CuMg3SbF5 in P1 by ML-r2SCAN+rVV10 -> formation energy -2.8 eV/atom
BaV3(RhO3)4 in P1 by ML-r2SCAN+U -> formation energy -1.9 eV/atom
Mn3TeO6 in R-3 by ML-r2SCAN -> formation energy -1.7 eV/atom
AgVF8 in #12 by ML-r2SCAN+rVV10 -> formation energy -2.2 eV/atom
Na5Mn3Sb2O10 in #1 by ML-r2SCAN+U -> formation energy -1.9 eV/atom
Ti2MoMn3 in #160 by ML-r2SCAN -> formation energy -0.1 eV/atom
Ca3AgGa3 in #86 by ML-r2SCAN -> formation energy -0.5 eV/atom
Nb8V4Fe3Co3 in #44 by ML-PBEsol -> formation energy -0.1 eV/atom